# Learned estimates of DFT results for known or invented materials (not simulated directly)

[ML-r2SCAN meta-GGA] Dy2Cu2Ga (space group P4/mbm): formation energy = -0.4 eV/atom